Estimates for ideal, clean interfaces

| Crystal | Method | Remark | Result |
|---|---|---|---|
| Fm-3m NaF(100) on Fm-3m Xe(111) | estimated r2SCAN+rVV10 | - | ideal work of separation (W_sep) 0.1 J m⁻² |
| La(001) on SiO2(001) (α-cristobalite structure) | estimated r2SCAN+rVV10 | this method failed a lab check: a work of adhesion's change between two substrates | separation work 2.9 J m⁻² |
| Pmmn Ag3Sn(100) on P63/mmc Ho(0001) | estimated r2SCAN+rVV10 | - | ideal work of separation (W_sep) 2.5 J m⁻² |
| W(100) (Im-3m)/trigonal BaMg2As2(0001) | estimated r2SCAN+rVV10 | this method failed a lab check: work of separation | ideal work of separation (W_sep) 2.4 J m⁻² |
| orthorhombic CrB4(001)/cubic TbZn(110) | estimated r2SCAN+rVV10 | - | ideal work of separation (W_sep) 3.3 J m⁻² |
| tetragonal Ta2B(001)/cubic BaO(100) | estimated r2SCAN+rVV10 | this method failed a lab check: work of separation | ideal work of separation (W_sep) 1.4 J m⁻² |
| Fm-3m Ir(100) on Pm-3m Ca3SnO(100) | estimated r2SCAN+rVV10 | this method failed a lab check: work of separation | ideal work of separation (W_sep) 1.7 J m⁻² |
| Ibam SiSe2(110) on Fd-3m MgAl2O4(100) | estimated r2SCAN+rVV10 | - | ideal work of separation (W_sep) 0.3 J m⁻² |